Neural-network predictions (not simulated directly)

[ML-DFT (r2SCAN)] crystalline NbWC2 on amorphous HfSiO4 (remark: a learned potential made the glass): unrelaxed Wad = 0.95 J/m2
[ML-DFT (r2SCAN)] Fe₃Ir on an a-Al₂O₃ substrate (remark: a learned potential made the glass): unrelaxed Wad = 1.97 J/m2